Estimated by a model fitted to DFT

Compound	Symmetry	Case	Theory	Result
baddeleyite-type hafnia	-	defect pair of an interstitial Mn atom and a Si-on-Hf substitution	ML-HSE06	complex binding energy (Si_Hf[0] + Mnᵢ[−] → (Si_Hf–Mnᵢ)[−], energy cost of separating the pair) 1.51 eV
3C-silicon carbide	-	defect pair of an interstitial Fe atom and a C vacancy	surrogate HSE06	complex binding energy (V_C[0] + Feᵢ[0] → (V_C–Feᵢ)[0], energy cost of separating the pair) 2.47 eV
wurtzite GaN	P63mc	Na on Ga's site next to interstitial F	surrogate HSE06	complex binding energy (Fermi energy at the conduction band edge, energy cost of separating the pair) -0.28 eV
alpha-Al2O3	R-3c	Hf on Al's site next to Y on Al's site	ML-HSE06	complex binding energy (Hf_Al[−] + Y_Al[0] → (Hf_Al–Y_Al)[−], energy cost of separating the pair) 0.87 eV
diamond cubic silicon	No. 227	defect pair of an interstitial vanadium atom and a single vacancy	estimated HSE06	complex binding energy (V_Si[−] + vanadiumᵢ[0] → (V_Si–vanadiumᵢ)[−], energy cost of separating the pair) 3.01 eV